{"formula": "Ca₂C", "sg": "No. 136", "xc": "ML-r²SCAN+rVV10", "bulk modulus [GPa]": 41}
{"formula": "NpPb₂K₃S₆", "sg": "No. 12", "xc": "ML-HSE06 hybrid DFT", "predicted band gap [eV]": 1.3}
{"formula": "AgLaCaS₃", "sg": "No. 62", "case": "Ag_Ca–Ca_Ag double antisite, charge: 0", "xc": "ML-r2SCAN meta-GGA", "energy to exchange two nearby atoms [eV]": 1.3}
{"formula": "Sc2Ga5Cu4Rh5", "sg": "P4/mmm", "xc": "ML-r2SCAN meta-GGA", "plasma frequency [eV]": 3.8}
{"formula": "TlBi₄Te₅S₂", "sg": "No. 12", "xc": "ML-r²SCAN+rVV10", "shear modulus [GPa]": 13}
{"formula": "PdV₂Ti", "sg": "No. 40", "xc": "ML-r2SCAN meta-GGA", "shear modulus [GPa]": 81}
{"formula": "NbAg₃Se₂S₂", "sg": "No. 35", "case": "Cl_Se, optimal growth conditions for forming the defect", "xc": "ML-r²SCAN+rVV10 with HSE06 band edges", "remark": "further charges may be stable", "formation energy with Fermi level in mid gap [eV]": 1.8}
{"formula": "CaNi₃Zr₄", "sg": "No. 25", "xc": "ML-r2SCAN meta-GGA", "plasma frequency [eV]": 2.7}